Rough figures, taken from calculations and perturbed at random

Calculations on Ca on Ga's site next to Li on Ga's site in wurtzite GaN (P63mc) with approximate HSE (remark: the host may rearrange around Ca_Ga–Li_Ga(0)) yield an Eb (positive means attraction) for neutral pair from neutral constituents of 1.7 eV.
With approximate r²SCAN, we obtain for Ru migration by the interstitial mechanism in Ge (Fd-3m) (diamond-cubic, charge 0, unpaired electrons: 2) a 3D migration barrier of 0.51 eV.
Calculations on the Be–Hf complex (Be_Al–Hf_Al) in aluminum nitride with approximate HSE (remark: at or just beyond a band edge in HSE06) yield a (-1/-2) thermodynamic transition level below the conduction band edge of -0.55 eV.
Calculations on the La–Sr complex (La_Hf–Sr_Hf) in monoclinic hafnia with approximate HSE (remark: the host may rearrange around La_Hf–Sr_Hf(-1)) yield a (-1/-3) thermodynamic transition level above the valence band edge of 1.71 eV.
Calculations on Pd_i diffusion in β-gallium(III) oxide (q=0) with approximate HSE yield a migration energy (Em) parallel to [0 1 0] of 0.47 eV.
With approximate HSE, we obtain for migration of the Be_Zn–V_Zn pair in zinc-blende ZnS (q=-2) a 3D migration barrier of 2.05 eV.
Calculations on the In–Ni complex (In_Si–Ni_i) in silicon with approximate HSE yield a (+1/0) thermodynamic transition level above the valence band edge of 0.04 eV.
With approximate HSE, we obtain for the Al–vacancy complex (Al_Si–V_Si) in 4H-silicon carbide (P63mc, hexagonal) (remark: Al_Si–v_Si(-1) can rearrange into a lower defect; Al_Si–v_Si can rearrange into a lower defect) a (-1/-2) thermodynamic transition level above the valence band edge of 1.81 eV.
Calculations on migration of the Zr_Ru–V_Ru pair in ruthenium with approximate r²SCAN yield a 3D migration barrier of 2.37 eV.
With approximate HSE, we obtain for a germanium–silicon divacancy (V_Ge–V_Si) in zinc-blende Si0.5Ge0.5 (atomically ordered alloy) (remark: v_Ge–v_Si can rearrange into a lower defect; v_Ge(0) can rearrange into a lower defect) an Eb (positive means attraction) for Fermi energy at the valence band edge of 1.9 eV.
Calculations on the Al–vacancy complex (Al_Sc–V_Sc) in C-type scandia with approximate HSE (remark: the host may rearrange around Al_Sc–v_Sc(+1); the host may rearrange around v_Sc(+1)) yield an Eb (positive means attraction) for Al_Sc^{×} + V_Sc^{•} → (Al_Sc–V_Sc)^{•} of 0.83 eV.
Calculations on Ga on As's site next to Te on As's site in zinc-blende GaAs (F-43m) with approximate HSE yield an Eb (positive means attraction) for neutral pair from neutral constituents of 0.91 eV.
Calculations on a C atom occupying an Al lattice site (C_Al) in alpha-aluminum oxide (R-3c, rhombohedral) with approximate HSE yield a (+1/0) thermodynamic transition level above the valence band edge of 4.92 eV.
With approximate HSE, we obtain for the N–vacancy complex (N_O–V_Ga) in IGZO (P2/m, monoclinic) (atomically ordered alloy) (remark: v_Ga can rearrange into a lower defect) an Eb (positive means attraction) for N_O^{×} + V_Ga′′′ → (N_O–V_Ga)′′′ of -0.67 eV.
With approximate HSE, we obtain for Zn on In's site next to a vacancy of In in bixbyite In2O3 (Ia-3) (remark: the host may rearrange around Zn_In–v_In(+1); the host may rearrange around Zn_In–v_In(0)) a (+1/0) thermodynamic transition level above the valence band edge of 0.65 eV.
With approximate HSE, we obtain for the Hf–Si complex (Hf_Y–Si_Y) in cubic yttria (Ia-3, cubic) a (+2/0) thermodynamic transition level above the valence band edge of 3.9 eV.